Rb3PbNp2O9 (space group P-3m1, no. 164) by ML-r2SCAN and PBEsol -> electronic permittivity 7.29
LaCuSnS3 (space group Pnma) by ML-hybrid DFT (HSE06) -> electronic permittivity 8.6
ScCl3 (space group R-3, no. 148) by ML-hybrid DFT (HSE06) -> electronic permittivity 3.14
P2O5 (space group Cc, no. 9) by ML-r2SCAN+U -> electronic permittivity 2.51
C7H4ClFO (space group P21/c) by ML-r2SCAN and r2SCAN+rVV10 -> electronic permittivity 2.99
Ba2PN3 (space group Cmce, no. 64) by ML-hybrid DFT (HSE06) -> electronic permittivity 5.00
Cd2V2O7 (space group Pc, no. 7) by ML-hybrid DFT (HSE06) -> electronic permittivity 4.24
GdY5O9 (space group P21/c, no. 14) by ML-DFT (r2SCAN) -> electronic permittivity 3.90
K2ZnSiTe4 (space group C2/c, no. 15) by ML-hybrid DFT (HSE06) -> electronic permittivity 5.54
SnAs2Se6 (space group P-1, no. 2) by ML-r2SCAN and r2SCAN+rVV10 -> electronic permittivity 8.4
Zn2VN3 (space group Cmc21, no. 36) by ML-DFT (r2SCAN) -> electronic permittivity 8.3
Li3Sb4O12 (space group P-1, no. 2) by ML-DFT (r2SCAN) -> electronic permittivity by r2SCAN 3.96
C11H13N5 (space group P-4m2) by ML-hybrid DFT (HSE06) -> electronic permittivity 2.62
Mg2BeS3 (space group Pmma, no. 51) by ML-r2SCANh -> electronic permittivity 4.16
AgGaAl4Te8 (space group Pnna, no. 52) by ML-DFT (r2SCAN) -> electronic permittivity 7.67
GeC (space group P63mc, no. 186) by ML-DFT (r2SCAN) -> electronic permittivity by r2SCAN 7.22